- Na3Li3Ca5Mn7Cl30 (P213): ML-r²SCAN+U shifted to the HSE06 gap Abbe number (ν$_{d}$) 42.1
- C20H26NiF8N4O10 (P-1): ML-r²SCAN+rVV10 shifted to the HSE06 gap Abbe number (ν$_{d}$) 43.9
- FrBaAgSiS$_{4}$ (No. 63): ML-r²SCAN shifted to the HSE06 gap Abbe number (ν$_{d}$) 20.6
- Hf$_{2}$TiN$_{4}$ (No. 62): ML-r²SCAN+rVV10 shifted to the HSE06 gap Abbe number (ν$_{d}$) 12.7
- diantimony pentoxide (No. 12): ML-r²SCAN shifted to the HSE06 gap Abbe number (ν$_{d}$) 24.3
- ZnH$_{20}$PdC$_{28}$N$_{12}$O$_{8}$ (No. 9): ML-r²SCAN+rVV10 shifted to the HSE06 gap Abbe number (ν$_{d}$) 19.9
- K$_{2}$MgBe$_{2}$Se$_{4}$ (No. 12): ML-r²SCAN+rVV10 shifted to the HSE06 gap Abbe number (ν$_{d}$) 19.6
- C$_{14}$H$_{20}$N$_{4}$Pt (No. 4): ML-r²SCAN+rVV10 shifted to the HSE06 gap Abbe number (ν$_{d}$) 21.1
- Nb4Se5O5 (C2): ML-r²SCAN shifted to the HSE06 gap Abbe number (ν$_{d}$) 7.1
- KTa$_{3}$O$_{8}$ (No. 11): ML-r²SCAN shifted to the HSE06 gap Abbe number (ν$_{d}$) 33.1
- LiZnF3 (P4/mbm): ML-r²SCAN shifted to the HSE06 gap Abbe number (ν$_{d}$) 98
- C$_{14}$H$_{8}$N$_{6}$S$_{2}$ (No. 2): ML-r²SCAN+rVV10 shifted to the HSE06 gap Abbe number (ν$_{d}$) 10.5
- vanadyl selenite (No. 14): ML-r²SCAN+U shifted to the HSE06 gap Abbe number (ν$_{d}$) 27.0
- CsRb$_{2}$TlCl$_{4}$ (No. 10): ML-r²SCAN+rVV10 shifted to the HSE06 gap Abbe number (ν$_{d}$) 33.0
- LiGeSe$_{2}$ (No. 2): ML-r²SCAN shifted to the HSE06 gap Abbe number (ν$_{d}$) 8.9
- Ra9Np2SbO18 (C2/m): ML-r²SCAN shifted to the HSE06 gap Abbe number (ν$_{d}$) 33.6